Throughout this document, values are a machine-learned model's estimates of what the named functional would produce, not calculations or measurements. Some random noise has been added.

Next is the Co_i defect at the junction of amorphous Sc0.6La0.4O1.5 and Si(100) (remark: an idealized interface; a learned potential made the glass), where ML-r2SCAN puts the best-site segregation energy at about -0.58 eV.
Evaluating the segregation energy per atom (most stable interface position minus a position inside the semiconductor) for the Mo (bcc)/Si(110) heterointerface hosting the Ta interstitial (remark: an idealized interface) with ML-r2SCAN gives about -3.2 eV.
Next is an interstitial C atom where amorphous AlN0.14O1.29 meets Si(100) (remark: an idealized interface; a learned potential made the glass), where ML-r2SCAN puts the segregation energy per dopant atom at about -0.1 eV.
If you need the segregation energy (final minus initial energy as the dopant leaves the semiconductor interior for the best interface site) for Zn substituting for Si at the plane of contact between Hf2Ni (relaxed from COD 1524523) and Si(100) (remark: an idealized interface), ML-r2SCAN gives -2.0 eV.
For the O interstitial where BaGe6 (relaxed from COD 4341768) meets Si(110) (remark: an idealized interface), we find the ML-r2SCAN dopant segregation energy (best interface site relative to the semiconductor interior, negative if the interface is preferred) to be about -1.16 eV.
System: the B-on-Si substitution at the interface between NbPt2 and SiGe(110) (remark: an idealized interface); functional: ML-r2SCAN; segregation energy (minimum dopant energy over interface sites minus its energy within the semiconductor): about -0.65 eV.
Note on the Sn_Si substitutional defect at the boundary between Si(111) and a film of Cr (remark: an idealized interface): interface segregation energy (lowest-energy interface site minus semiconductor bulk site) with ML-r2SCAN is -0.4 eV.
Note on Sb at a site normally held by Si at the junction of ZrSi2 and Si(110) (remark: an idealized interface): segregation energy (energy change on moving the dopant from inside the semiconductor to its most stable interface site) with ML-r2SCAN is about -1.4 eV.
We report the ML-r2SCAN segregation energy (energy change on moving the dopant from inside the semiconductor to its most stable interface site) for the Nb3Pt/Si(100) heterointerface hosting substitutional Zn on the Si site (remark: an idealized interface) as -2.15 eV.
Here the dopant segregation energy (positive if the dopant prefers the semiconductor interior to every interface site) for one Sc atom in an interstitial position where amorphous Sc0.9Al0.1O1.5 meets Si(100) (remark: an idealized interface; a learned potential made the glass) is given by ML-r2SCAN as -3.71 eV.
For the segregation energy (energy change on moving the dopant from inside the semiconductor to its most stable interface site) of an extra Mn atom between lattice sites placed at the Pd2Ge-on-Si(111) interface (remark: an idealized interface), ML-r2SCAN yields about -1.26 eV.
Within ML-r2SCAN, the solute segregation energy (energy with the dopant at its preferred interface site less that with it in the semiconductor) for a single Sn atom replacing Si where RhSi meets Si(100) (remark: an idealized interface) comes to -1.1 eV.
Turning to the N_i defect sitting between the ScGe (CrB type) film and the SiGe(110) surface (remark: an idealized interface), the ML-r2SCAN interface segregation energy (lowest-energy interface site minus semiconductor bulk site) amounts to -2.5 eV.
The value we adopt for the ML-r2SCAN interfacial segregation energy of a single F interstitial at the plane of contact between Cu and Si(100) (remark: an idealized interface) is -1.01 eV.
The entry for the Ge_Si substitutional defect at an interface site in the Pt (fcc)/Si(111) stack (remark: an idealized interface) records the ML-r2SCAN interfacial segregation energy (energy at the preferred interface site, taking the semiconductor interior as zero) as -0.3 eV.
The ML-r2SCAN number for the interfacial dopant segregation energy of the Zn (hcp)/Si(110) heterointerface hosting an interstitial S atom (remark: an idealized interface) is about -4.2 eV.
System: P at a site normally held by Si at the plane of contact between Pd (fcc) and Si(110) (remark: an idealized interface); functional: ML-r2SCAN; interface segregation energy (lowest-energy interface site minus semiconductor bulk site): -1.7 eV.
Estimated segregation energy (minimum dopant energy over interface sites minus its energy within the semiconductor) for interstitial Pt sitting between the Cr3Si film and the SiGe(100) surface (remark: an idealized interface) (ML-r2SCAN): about -2.7 eV.
